# Values estimated by a neural network for possibly hypothetical materials (not first-principles results)

Compound & Symmetry & Theory & Result \\
\hline
Sn$_{2}$Zr$_{4}$C$_{3}$Cl$_{6}$O$_{3}$ & P$\bar{1}$, No. 2 & ML-r2SCAN & ion-clamped dielectric constant 5.35 \\
TaIn$_{2}$O$_{5}$ & Cc, No. 9 & ML-PBE0 & ion-clamped dielectric constant 4.85 \\
C13H10ClNO & P-1 & ML-HSE06 & ion-clamped dielectric constant 3.06 \\
Al$_{3}$Be$_{6}$MgCa$_{2}$P$_{9}$ & P6$_{3}$, No. 173 & ML-r2SCAN & electronic contribution to the dielectric constant from r2SCAN 8.7 \\
Ga$_{2}$CaCl$_{8}$ & P2/c, No. 13 & ML-r2SCAN and r2SCAN+rVV10 & ion-clamped dielectric constant 2.68 \\
V$_{28}$DyBa$_{2}$O$_{40}$ & P$\bar{1}$, No. 2 & ML-r2SCAN+U and HSE06 & ion-clamped dielectric constant 6.70 \\
CuIn$_{2}$Se$_{2}$S$_{2}$I & P$\bar{1}$, No. 2 & ML-r2SCAN & ion-clamped dielectric constant 7.66 \\
iodosyl sulfate & C2/c, No. 15 & ML-r2SCAN and r2SCAN+rVV10 & ion-clamped dielectric constant 4.85 \\